# Surrogate-model predictions for real and hypothetical materials (not first-principles results)

With ML-r²SCAN+rVV10, we obtain for Pnma SrSnO3(010) on P63mc AlN(10-10) (remark: this method failed a lab check) a W_sep of 2.97 J m-2.